Sb16Se21S3 in P-1, interstitial Li; an ML model of the study of a defect (r²SCAN+rVV10, against HSE06's band edges) (remark: further charges may be stable); ΔEf of the defect at midgap under optimal growth conditions for its formation: 0.41 eV
Si0.56Al0.44OxNy glass (N/(N+O) = 0.18); an ML model of a learned potential; ρ: 2.64 g/cm³
Fe-Ni-Ga compound FeNi5Ga2 in R-3m; ML-r²SCAN; shear modulus: 66 GPa
Ti0.87La0.13O1.935 glass; ML-r²SCAN+rVV10 (remark: a learned potential made the glass); Young's modulus E: 117 GPa
praseodymium gallate (PrGaO3) in Pnma, (100) facet; ML-r²SCAN; surface formation energy: 1.38 J m⁻²
bilayer RbIO3; ML-r²SCAN+rVV10 (remark: this method failed a lab check); interlayer separation energy: 0.461 J m⁻²
CsNiI3 (cesium nickel iodide) in P63/mmc, (11-20) facet, from the bulk band edges; ML-HSE; valence band maximum below the vacuum level: 6.07 eV
ZrAg/AlGaSb2 (110) stack; ML-r²SCAN with HSE06 band edges (remark: this method failed a lab check); Schottky barrier to the conduction band: 0.34 eV